Estimated by a model fitted to DFT

zinc-blende SiC, palladium on the carbon site paired with a vacancy on the carbon site; estimated HSE06 (remark: shallow levels aren't counted); ε(+3/+2) above the valence band maximum 0.1 eV
α-Al2O3, Ti occupying one Al site and substitutional Mo on the Al site side by side; surrogate HSE06; binding energy (attraction positive) for Mo_Al(+2) + Ti_Al(+1) → Mo_Al–Ti_Al(+3) -0.81 eV
zinc-blende InP, Ca_In substitutional defect next to one S atom in place of a host P atom; estimated HSE06; E_B (neutral) 1.99 eV
alpha-quartz GeO2 [P3121], Nb on the Ge sublattice in the first coordination shell of Cd on the Ge sublattice; surrogate HSE06; binding energy of the neutral pair 3.98 eV